Machine-learning estimates, not calculations

HfO2 (Pca21), Ag on Hf's site next to Ag on Hf's site by estimated HSE06 => binding energy for E_F pinned at mid-gap -1.08 eV